{"compound": "EuGa₂Ge₂", "space_group": "P3̄m1", "method": "ML-DFT (r2SCAN)", "perceptual lightness L*": 75.0}
{"compound": "rock salt-structured VC(001) covered by CuZn(110)", "method": "ML-r2SCAN+rVV10", "remark": "this method failed a lab check", "angle of contact [°]": 77}
{"compound": "FeCaGe₄", "space_group": "R3̄m", "method": "ML-DFT (r2SCAN)", "remark": "probably metallic, and in good metals electrons carry most of the heat", "minimum lattice thermal conductivity [W/(m K)]": 0.749}
{"compound": "PrLuO₃", "space_group": "R3̄", "system": "at 300 K", "method": "ML-DFT (r2SCAN)", "median MFP of heat-carrying phonons [nm]": 81}